Estimates, from a fitted model

Columns: ML-estimated bulk modulus B [GPa]; ML-estimated thermal conductivity k [W/(m K)]; ML-estimated formation enthalpy [eV/atom]; ML-estimated mean atomic volume [Å³ per atom]
KSrSbO₄ (#62) is 69, 2.19, -2.31, 16.05
Zn₂Ni₆V₆O₂₃ is 123, 3.24, -1.97, 11.18
GeAuO (#186) is 56, 2.41, -0.63, 17.23
RuH is 261, 56, 0.05, 7.95
Ta₀.₃₄W₀.₆₆B is 336, 41.7, -0.56, 10.50
Mn₀.₀₅Re₀.₉₅ is 368, 37.7, -0.05, 14.56
Zr₂ErF₁₁ is 62, 2.30, -4.09, 14.15
Li₂Ca(SiO₃)₂ is 85, 2.79, -3.08, 11.22